The ML-estimated volume per atom of Na4CaSi3S9 at room temperature is 23 Å³.
Chapter 3 focuses on Ti(CO2)2, with an ML-estimated band gap of 3.88 eV.
-- ML-estimated static dielectric constant of Sr2EuV0.75Nb0.25Ce0.018O6.036 is 37.0
For indium gallium nitride (In0.16Ga0.84N): ML-estimated fundamental band gap ≈ 2.75 eV
Note that the room-temperature ML-estimated lattice constant a of Ni3Cu4Bi4 (I-42m) is 0.5543 nm.
We take the ML-estimated work function Φ of Nd0.41Ba0.59Pt2 to be 2.88 electronvolts.
Working with SiAsTe3? Remember its ML-estimated phonon thermal conductivity is 1.08 W/m·K.
Thanks — so HfAl1.8Zn1.2 intermetallic has an ML-estimated enthalpy of formation of -0.39 eV per atom, right?
Q: What is the ML-estimated lattice constant c of hexagonal tin telluride (SnTe3) [P63/mmc, #194]?
A: 0.655 nm.
Update: copper calcium oxide (Cu1.7Ca0.3O) ML-estimated band gap is 2.19 eV.
fwiw the ML-estimated forbidden gap of rubidium tetrabromopalladate(II) (Rb2PdBr4) is 0.50 electron volts
Using Ca(IO4)2? Its ML-estimated melting temperature T_m is 1445 K.